Values estimated by a neural network for possibly hypothetical materials (not first-principles results):

Q: What does ML-RPBE give for the (10-1) surface of Ac2ScGaO6 (space group P21/c)?
A: The adsorption energy of H by RPBE is 0.5 eV.

Q: What does ML-HSE06 + spin-orbit coupling give for Al0.75Ga0.25Sb/InP on GaSb(001) (remark: this method failed a lab check)?
A: The electron barrier from the first layer into the second is -1.0 eV.